# Properties predicted by machine learning for possibly hypothetical materials (not first-principles results)

ML-r2SCAN gives Sc3Y5O12 (R-3) a formation energy of -3.9 eV/atom.
ML-r2SCAN predicts that Gd₆Tb₄B₄As₁₅C₆ (I4/mmm, #139) has a formation energy of -0.8 eV/atom.
ML-r2SCAN+rVV10 predicts that GaGeSO₆ (Cmce, #64) has a formation energy of -1.6 eV/atom.
ML-r2SCAN gives TlZr₂O₂ (thallium zirconium oxide) (I4/mmm, #139) a formation energy of -2.2 eV/atom.
ML-HSE06+D3 predicts that NbSe₂Cl₂ (C2/m, #12) has a formation energy of -1.1 eV/atom.
ML-r2SCAN predicts that Mg₃ThGe₅N₁₀ (C2/m, #12) has a formation energy of -0.6 eV/atom.
ML-r2SCAN predicts that the Co-Ni-Ga compound Co₅NiGa₆ (Cmmm, #65) has a formation energy of -0.2 eV/atom.
ML-r2SCAN gives NbTi₈Si₁₅O₄₇N (P1, #1) a formation energy of -3.0 eV/atom.